Neural-network predictions for real and hypothetical materials

ML-DFT-r2SCAN run on CoCu2GaPd3Ru3 in I4/mmm finished: RMS Fermi velocity = 3.67 ×10⁵ m/s